Properties predicted by machine learning for known or invented materials

Al1 Ir1 Ru1 Ti1 (space group #166); ML-DFT (r2SCAN); Drude plasma energy ħΩ_p: 1.5 eV
B3 Be3 Co3 Ge1 Hf3 (space group #6); ML-DFT (r2SCAN); Drude plasma energy ħΩ_p: 2.6 eV
Ge1 Ni2 S3 (space group #9); ML-DFT (r2SCAN); r2SCAN plasma frequency: 1.6 eV
Br4 O1 Os1 Tl1 (space group #12); ML-r2SCAN+rVV10; Drude plasma energy ħΩ_p: 2.3 eV
Al4 Pd1 Pt3 Y2 (space group #115); ML-DFT (r2SCAN); Drude plasma energy ħΩ_p: 4.6 eV
Ge1 Nb7 (space group #129); ML-DFT (r2SCAN); Drude plasma energy ħΩ_p: 4.3 eV
Hg6 In5 Pt9 Zr20 (space group #123); ML-DFT (r2SCAN); Drude plasma energy ħΩ_p: 2.6 eV
Ag1 Ca3 Ga3 (space group #12); ML-DFT (r2SCAN); Drude plasma energy ħΩ_p: 3.1 eV
Mg5 Mn1 Pd2 (space group #55); ML-DFT (r2SCAN); Drude plasma energy ħΩ_p: 4.5 eV
Rh1 Te4 Ti2 (space group #12); ML-DFT (r2SCAN); Drude plasma energy ħΩ_p: 2.2 eV
Ba4 O12 Rh3 Sb1 (space group #166); ML-DFT (r2SCAN); Drude plasma energy ħΩ_p: 0.5 eV
Co5 Cu35 Ge14 Zn14 (space group #160); ML-DFT (r2SCAN); Drude plasma energy ħΩ_p: 3.5 eV